ML-r2SCAN with HSE06 band edges gives antisite lanthanum on the copper sublattice (La(Cu)) in La3CuSnS7 (P-1, #2) (in the growth environment that most promotes this defect) (remark: further charges may be stable) a formation energy with Fermi level at valence band top (charge +2) of -0.48 eV.
ML-r2SCAN with HSE06 band edges predicts that a copper interstitial (Cu(i)) in CuAsO2 (Pbcm, #57) (in the growth environment that most promotes this defect) (remark: further charges may be stable) has a formation energy with Fermi level at valence band top (charge +2) of 0.13 eV.
ML-r2SCAN+rVV10 with HSE06 band edges predicts that Ga on S's site in Ga2S3 (Pnma) (in the growth that favours it most) (remark: further charges may be stable) has a formation energy with Fermi level at valence band top (charge +2) of -0.07 eV.
ML-r2SCAN with HSE06 band edges predicts that a barium interstitial (Ba(i)) in BZO (Pbam, #55) (in the growth environment that most promotes this defect) (remark: further charges may be stable) has a formation energy with Fermi level at valence band top (charge +2) of 0.00 eV.
ML-r2SCAN with HSE06 band edges predicts that Tb on Li's site in LiGaW2O8 (P2/c) (in the growth that favours it most) (remark: further charges may be stable) has a formation energy with Fermi level at valence band top (charge +2) of -5.78 eV.
ML-r2SCAN with HSE06 band edges gives interstitial O in La3ScO6 (Cmc21) (in the growth that favours it most) (remark: further charges may be stable) a formation energy with Fermi level at valence band top (charge +2) of 0.49 eV.
ML-r2SCAN with HSE06 band edges gives Te on W's site in BaW2TeO9 (P21) (in the growth that favours it most) (remark: further charges may be stable) a formation energy with Fermi level at valence band top (charge +2) of -1.73 eV.
ML-r2SCAN+rVV10 with HSE06 band edges gives an arsenic interstitial (As(i)) in In3GaB2Sb2As4 (P-4m2, #115) (in the growth environment that most promotes this defect) (remark: further charges may be stable) a formation energy with Fermi level at valence band top (charge +2) of 3.13 eV.